## orthorhombic GdTaK4 (space group Immm)
ML-r²SCAN results
volume-normalized absorption cross section of a small nanosphere in water (400–700 nm): 44.9 μm²/μm³

## rhombohedral Zr9Ni2P4 (space group R3m)
ML-r²SCAN results
volume-normalized absorption cross section of a small nanosphere in water (400–700 nm): 14.9 μm²/μm³

## rhombohedral Mn3Ni7Zn2 (space group R-3m)
ML-r²SCAN results
volume-normalized absorption cross section of a small nanosphere in water (400–700 nm): 17.6 μm²/μm³

## rhombohedral BaRhIrZn (space group R3m)
ML-r²SCAN results
volume-normalized absorption cross section of a small nanosphere in water (400–700 nm): 14.4 μm²/μm³